Output of a DFT surrogate for possibly hypothetical materials (not calculations)

With ML-DFT-r2SCAN, we obtain for rhombohedral La-Mg-Zn-Ni compound La₂MgZn₉Ni₆ in R-3m a solar absorptance of an opaque sample of 35.1 %. Calculations on monoclinic Li₂Sc₄Nb₅RuO₂₂ in P2/c with ML-DFT-r2SCAN yield a cohesive energy (E_coh) of 6.54 eV per atom. Calculations on tetragonal Y-Nb-Sn-Pt compound Y₄Nb₄SnPt in I4/mmm with ML-DFT-r2SCAN yield an interband contribution to ε2 at 0.75 eV of 47.7. With ML-DFT-r2SCAN, we obtain for orthorhombic strontium yttrium gold sulfide (SrYAuS₃) in Cmcm a bulk modulus of elasticity of 56 GPa. Calculations on tetragonal V₃ORh₂ in P4/mmm with ML-DFT-r2SCAN yield a N(EF) including spin-orbit coupling of 0.76 per eV per atom. With ML-DFT-r2SCAN, we obtain for tetragonal Y₃Pt₂B₂Se₃ in I4/mmm a wavelength of the dip in reflectivity of 596 nm. With ML-DFT-HSE06, we obtain for orthorhombic KSrTiRuO₆ in Pmmm a below-gap reflectance of 0.207. With ML-DFT-r2SCAN, we obtain for tetragonal Ta-Mn-Pd compound TaMn₂Pd₃ in P4/mmm a Fermi velocity vF (rms) of 4.59 ×10⁵ m/s.